| Crystal | Space group | Method | Remark | Result |
|---|---|---|---|---|
| N-terminated diamond(100) contacted by YB12 | - | ML-r²SCAN with HSE06 band edges | this method failed a lab check | electron barrier 3.16 eV |
| Y4HfTi3N6 | Pbcn, No. 60 | ML-r2SCAN | - | resistivity at 300 K 64 μΩ cm |
| NaBa2B17C | P4mm, No. 99 | ML-r2SCAN | - | energy of formation -0.35 eV per atom |
| V3Rh4Zn | Pmma, No. 51 | ML-r2SCAN | - | energy of formation -0.43 eV per atom |